Surrogate-model predictions

Y$_{2}$BiO$_{2}$(103) deposited on LaGa$_{2}$(0001); ML-r2SCAN+rVV10; work of separation W$_{sep}$: 1.63 J/m2
Pnnm CuSe2(010) on Pm-3n V3Sb(100); ML-r2SCAN+rVV10; work of separation W$_{sep}$: 2.82 J/m2
Pm-3m ScRh3(100) on Cmc21 K2Se3(110); ML-r2SCAN+rVV10 (remark: this method failed a lab check: work of separation); work of separation W$_{sep}$: 2.05 J/m2
YbSi$_{2}$(11$\bar{2}$0) deposited on BiSe$_{2}$(10$\bar{1}$); ML-r2SCAN+rVV10 (remark: this method failed a lab check: work of separation); work of separation W$_{sep}$: 1.07 J/m2
P-6m2 WC(10-10) on Fd-3m ZnAl2O4(100); ML-r2SCAN+rVV10 (remark: this method failed a lab check: work of separation); work of separation W$_{sep}$: 1.65 J/m2
Zr(10$\bar{1}$0) deposited on Sb(0001); ML-r2SCAN+rVV10; work of separation W$_{sep}$: 2.33 J/m2
Ag(001) on AlN(11−20) (wurtzite structure); ML-r2SCAN+rVV10 (remark: this method failed its lab check); work of separation W$_{sep}$: 1.19 J/m2
LaOBr(001) deposited on rhombohedral GeTe(11$\bar{2}$0); ML-r2SCAN+rVV10; work of separation W$_{sep}$: 0.29 J/m2
In(101) deposited on LaGaO$_{3}$(110); ML-r2SCAN+rVV10 (remark: this method failed a lab check: work of separation); work of separation W$_{sep}$: 0.76 J/m2
Ti$_{5}$Si$_{4}$(100) deposited on Ca(111); ML-r2SCAN+rVV10; work of separation W$_{sep}$: 2.05 J/m2
Ti$_{2}$O(0001) deposited on ZnSb(010); ML-r2SCAN+rVV10 (remark: this method failed a lab check: work of separation); work of separation W$_{sep}$: 2.55 J/m2
Mg(10$\bar{1}$1) deposited on Ba$_{3}$As$_{2}$O$_{8}$(01$\bar{1}$2); ML-r2SCAN+rVV10 (remark: this method failed a lab check: work of separation); work of separation W$_{sep}$: 0.88 J/m2
monoclinic MoO$_{2}$(010) deposited on YSi(010); ML-r2SCAN+rVV10; work of separation W$_{sep}$: 2.06 J/m2
ZrS$_{2}$(0001) deposited on Ba$_{3}$P$_{2}$O$_{8}$(0001); ML-r2SCAN+rVV10; work of separation W$_{sep}$: 0.26 J/m2
AlInAs$_{2}$(001) [zincblende (100)] deposited on IrP$_{3}$(100); ML-r2SCAN+rVV10; work of separation W$_{sep}$: 1.18 J/m2
HfSi(111) covered by Zr(0001); ML-r2SCAN+rVV10 (remark: this method has passed no lab check, and failed one on pairs that react); work of separation W$_{sep}$: 3.56 J/m2
Fm-3m Pt(100) on P63mc AlN(10-10); ML-r2SCAN+rVV10 (remark: this method failed a lab check: work of separation); work of separation W$_{sep}$: 2.74 J/m2
Fd-3m HfMo2(100) on Fm-3m LuS(100); ML-r2SCAN+rVV10; work of separation W$_{sep}$: 2.82 J/m2
NdZn(111) deposited on P(010); ML-r2SCAN+rVV10 (remark: this method failed a lab check: work of separation); work of separation W$_{sep}$: 2.05 J/m2
PdF$_{4}$(100) deposited on Ca$_{3}$BN$_{3}$(110); ML-r2SCAN+rVV10; work of separation W$_{sep}$: 4.92 J/m2
ScNi$_{2}$(111) deposited on Ta$_{4}$AlC$_{3}$(0001); ML-r2SCAN+rVV10; work of separation W$_{sep}$: 4.88 J/m2
Ba$_{2}$ZnN$_{2}$(101) deposited on LuVO$_{4}$(100); ML-r2SCAN+rVV10; work of separation W$_{sep}$: 0.59 J/m2
WSi$_{2}$(001) deposited on Ta$_{4}$AlC$_{3}$(0001); ML-r2SCAN+rVV10; work of separation W$_{sep}$: 4.54 J/m2
HfTe$_{3}$(001) deposited on NiB(111); ML-r2SCAN+rVV10; work of separation W$_{sep}$: 0.75 J/m2